InP (110) covered by TiZn₃
functional: ML-r2SCAN with HSE06 band edges
remark: this method failed a lab check
Schottky barrier Φ_n: 0.25 eV

Nb₆NiB₄ in No. 63
functional: ML-r²SCAN
plasma frequency: 2.97 eV

Ti₃SiN₂(101̄0) slab in No. 194
functional: an ML model of the study of adsorption in HSE06 (starting from r2SCAN's structures)
HSE06 ΔE_ads(F): -1.77 eV

BiIn4Nb5O20 in P2/c
functional: ML-HSE
estimated band gap: 3.83 eV

PrOBr in No. 129, oxygen-on-bromine antisite
functional: ML-HSE
remark: further charges may be stable; 4f levels left out
(+/0) level relative to the valence band maximum: 1.59 eV

SmTi₄N₆ in No. 12
functional: ML-r²SCAN
remark: 4f levels left out
estimated band gap: 0.00 eV

Ag (110)/1L-InSe
functional: ML-r2SCAN+rVV10 with HSE06 band edges
remark: this method failed a lab check
Schottky barrier Φ_n: 0.10 eV

Ta₂Si (112) (I4/mcm) on top of SnSe₂ (0001) (P3̄m1)
functional: ML-r2SCAN+rVV10 with HSE06 band edges
remark: this method failed a lab check
Schottky barrier Φ_n: 0.27 eV

Rb₆Hf₃Zr₆Au₁₇ in No. 156
functional: ML-r²SCAN
enthalpy of formation: -0.49 eV atom⁻¹

TiMo₁₁C₆ in No. 157
functional: ML-r²SCAN
estimated band gap: 0.00 eV

TeCrO4 in C2/c
functional: ML-HSE
estimated band gap: 1.71 eV

Nb₄C₃N in No. 166
functional: ML-r²SCAN
plasma frequency: 6.30 eV

a-Si₀.₇₁Ba₀.₁₇La₀.₁₂O₁.₃₈N₀.₂₆
functional: ML-r2SCAN+rVV10
remark: a learned potential made the glass
mass density (ρ): 3.68 g/cm3

Sr₄Hf₃O₁₀ in No. 139
functional: ML-r²SCAN
α_V/3 at room temperature: 7.8 10⁻⁶/K

a-La₂O₃–Ta₂O₅ (55 mol% La₂O₃, 45 mol% Ta₂O₅)
functional: ML-r2SCAN+rVV10
remark: a learned potential made the glass
mass density (ρ): 7.16 g/cm3

Ba₂LuNpO₆ in No. 225, neutral lutetium monovacancy, Lu-rich limit
functional: ML-r²SCAN
formation energy: 9.85 eV

Be₂GeSiAs₄ in No. 7, interstitial hydrogen atom
functional: an ML model of the study of a defect (r2SCAN, against HSE06's band edges)
remark: further charges may be stable
defect formation energy at mid-gap under the most favorable growth conditions: 2.07 eV

AgTaMoS₄ in No. 51
functional: ML-HSE
estimated band gap: 1.03 eV

P₂S(0001) slab in No. 164
functional: ML-r²SCAN
r2SCAN-calculated hydrogen adsorption energy ΔE_H: 0.84 eV

KAgGa₂S₄ in No. 82
functional: ML-r²SCAN
B_0: 46.6 GPa

Lu₂Be₂Ca in No. 127
functional: ML-r²SCAN
modulus of elasticity in shear: 28.2 GPa

La0.61Si0.39O1.385N0.207 glass
functional: ML-r²SCAN
remark: a learned potential made the glass
estimated bandgap with tail states: 3.57 eV

Cu2Mg2O3 in Pmn21, (010) surface
functional: ML-RPBE
energy of oxygen adsorption with the revised Perdew–Burke–Ernzerhof (RPBE) functional: 1.78 eV

ZnO (101̄0) covered by Hf₄CuSi₄
functional: ML-r2SCAN with HSE06 band edges
remark: this method failed a lab check
Schottky barrier Φ_n: -0.31 eV